These calculated values have been blurred a little, so none is exact

Compound & Symmetry & System & Theory & Remark & Result \\
\hline
wurtzite ZnO & - & Zn monovacancy and the In-on-Zn substitution side by side & approximate HSE06 & - & distance of the 0/-1 level below the conduction band 2.16 eV \\
ZnSe & F-43m & Ga on the Zn site paired with a Zn vacancy in charge state -1, zinc-blende & approximate r2SCAN & - & kinetic barrier to long-range diffusion (in all three dimensions) 1.75 eV \\
CaF2 & - & Na on interstitial sites in charge state +1, fluorite-type & approximate r2SCAN & - & kinetic barrier to long-range diffusion (in all three dimensions) 2.97 eV \\
monoclinic HfO2 & - & nearest-neighbor pair of an extra, interstitial F atom and Nb replacing a Hf atom & approximate HSE06 & Nb_Hf–F_i can rearrange into a lower defect & energy of the -1/-2 transition above the valence band top 5.07 eV \\
wurtzite GaN & - & Ca atom occupying a Ga site next to the Ga vacancy & approximate HSE06 & Ca_Ga–v_Ga can rearrange into a lower defect & energy gain upon Ca_Ga(-1) + v_Ga(-2) → Ca_Ga–v_Ga(-3) -0.28 eV \\
hexagonal La2O3 & P-3m1 & Al replacing a La atom paired with Hf replacing a La atom & approximate HSE06 & a level of Hf_La(0) may be missing & neutral-state association energy 0.6 eV \\
4H-SiC & - & C_Si-C_i complex & approximate HSE06 & - & transition level above valence band (0/-1) 2.9 eV \\
β-Si3N4 & - & nearest-neighbor pair of a H_i interstitial and magnesium on the silicon site & approximate HSE06 & - & 0/-1 charge-state transition energy above the VBM 1.2 eV \\
monoclinic ZrO2 & P21/c & nearest-neighbour pair of an extra H atom between lattice sites and Al occupying one Zr site & approximate HSE06 & - & (0/-2) level measured from the valence band maximum 4.16 eV \\
silicon & - & one N atom in an interstitial position as a nearest neighbour of Ge at a site normally held by Si & approximate HSE06 & - & neutral binding energy -0.37 eV \\
InGaZnO4 & P2/m & Al substituting for Zn beside an Al atom occupying a Zn site, an ordered alloy & approximate HSE06 & - & neutral complex dissociation energy -0.79 eV \\
cubic GaAs & - & vacancy left by a missing As atom and Ga occupying one As site side by side & approximate HSE06 & Ga_As–v_As can rearrange into a lower defect; v_As can rearrange into a lower defect & binding energy in the neutral charge state 1.46 eV \\